Estimated by a model fitted to DFT

Compound & Space group & Case & Theory & Remark & Result \\
\hline
h-BN & P63/mmc & Si_B substitution beside a C atom occupying a N site & ML-estimated HSE06 & - & charge-neutral pair binding energy 2.96 eV \\
zinc-blende BAs & - & interstitial Ru atoms in the +4 charge state & ML-predicted HSE06 & - & migration enthalpy 2.96 eV \\
alpha-Al2O3 & R-3c & nearest-neighbor pair of a K_Al substitution and iron replacing an aluminum atom & ML-predicted HSE06 & - & binding energy (positive if they attract) (Fe_Al(+1) + K_Al(+1) → Fe_Al–K_Al(+2)) 0.68 eV \\
rhombohedral LaAlO3 & - & As_La-In_Al pair & ML-predicted HSE06 & - & binding energy (positive if they attract) (As_La(+2) + In_Al(0) → As_La–In_Al(+2)) 0.28 eV \\
hexagonal GaN & - & Ni occupying one Ga site immediately neighbouring one Mg atom in place of a host Ga atom & ML-predicted HSE06 & - & binding energy (positive if they attract) (Mg_Ga(-1) + Ni_Ga(-1) → Mg_Ga–Ni_Ga(-2)) -0.43 eV \\
Ge & Fd-3m & Co_Ge bound to a nearest-neighbour Ge vacancy in charge state +1, diamond-cubic & ML-estimated r2SCAN & - & energy barrier for diffusion (excluding formation) 1.08 eV \\
CdTe & F-43m & migration of interstitial Mn, zinc-blende, charge 0 & ML-HSE06 & - & migration enthalpy 0.38 eV \\
polar orthorhombic HfO2 & - & Y_Hf-F_i complex & estimated HSE06 & - & energy lowering upon pairing, Y_Hf(0) + F_i(+1) → Y_Hf–F_i(+1) 0.95 eV \\
wurtzite AlN & - & La on Al's site next to Mn on Al's site & surrogate HSE06 & shallow levels aren't counted & energy of the 0/-1 transition above the valence band top 2.55 eV \\
HfZrO4 & Pc & interstitial K beside Fe in place of one Hf atom, an ordered alloy & ML-estimated HSE06 & - & binding energy (positive if they attract) (Fe_Hf(0) + K_i(+1) → Fe_Hf–K_i(+1)) 0.45 eV \\
Si2N2O & Cmc21 & S substituting for O next to the N_O substitutional defect & surrogate HSE06 & shallow levels aren't counted & energy of the +2/+1 transition above the valence band top 0.55 eV \\
bulk 2H-MoS2 & - & one Si atom in place of a host Mo atom adjacent to the Re_Mo substitutional defect & ML-predicted HSE06 & shallow levels aren't counted & ε(0/-1) referenced to the valence band edge 0.34 eV \\
crystalline InGaZnO4, with Ga and Zn ordered in rows & - & nearest-neighbor pair of tungsten on the indium site and iron substituting for indium & ML-predicted HSE06 & shallow levels aren't counted & energy of the +1/0 transition above the valence band top 2.88 eV \\
hafnon, HfSiO4 & - & substitutional Zr on the Hf site adjacent to substitutional Sn on the Hf site & ML-HSE06 & - & binding energy (positive if they attract) (between neutral defects) -0.05 eV \\
silicon & - & Mn_i-O_i complex & surrogate HSE06 & - & pair binding energy (Mn_i(+1) + O_i(0) → Mn_i–O_i(+1)) 0.83 eV \\
rutile TiO2 & P42/mnm & Be in place of one Ti atom paired with a N_i interstitial & estimated HSE06 & shallow levels aren't counted & thermodynamic +3/+1 level above the valence band 0.83 eV \\